Estimates for ideal, clean interfaces

* film of orthorhombic SrCaGe(100) on trigonal Ba5Nb4O15(0001): ML-r²SCAN+rVV10 work of separation 1.15 J/m²
* film of orthorhombic Ca2Sn(001) on cubic BeSe(100): ML-r²SCAN+rVV10 work of separation 1.28 J/m²
* film of monoclinic Cu6Sn5(100) on orthorhombic Sr3SiO(100): ML-r²SCAN+rVV10 (remark: this method failed a lab check: work of separation) work of separation 1.47 J/m²
* film of rhombohedral PtCoO2(0001) on hexagonal BaAgSb(10-10): ML-r²SCAN+rVV10 (remark: this method failed a lab check: work of separation) work of separation 2.61 J/m²